A fitted model's guesses for known or invented materials:

## orthorhombic Gd₂WO₆ in P2₁2₁2₁, gadolinium interstitial migration, ion charge: 3, path: the easiest
ML-r2SCAN on a learned potential's paths results
migration barrier: 0.58 eV

## rhombohedral Ca₄PtO₆ in R3̄c, migration of the calcium vacancy, path: the easiest
ML-r2SCAN on a learned potential's paths results
migration barrier: 1.34 eV